These calculated values have been blurred a little, so none is exact.

Note on a SrO2(001) (I4/mmm)/Y2Ge2O7(001) (P43212) stack: interfacial work of separation with approximate r2SCAN+rVV10 is about 0.6 J/m2.
Approximate r²SCAN shift of the VBO and CBO (In0.25Ga0.75As − GaAs) for Sb in place of As at the interface of In0.25Ga0.75As on GaAs(001) (1.56×10¹⁴ per cm²): about 0.00 eV.
With approximate r²SCAN, the double donor level (+2/+1) above Ev for a Zr substitutional on Hf adjacent to a missing O atom in monoclinic HfO2 (#14) is about 2.49 eV.
Next is the FePt(001) (P4/mmm)/MnF2(100) (P42/mnm) contact (remark: this method failed a lab check: a barrier's change between two metals on one substrate), where approximate r2SCAN+rVV10 with HSE06 band edges puts the Schottky barrier Φn at about 2.56 eV.
